Predictions of a model fitted to DFT for materials that may not exist (not first-principles results):

Crystal & Symmetry & Functional & Permittivity at 633 nm (ε1) \\
\hline
Co$_5$Zn$_4$Ga & No. 123 & ML-r2SCAN & -2 \\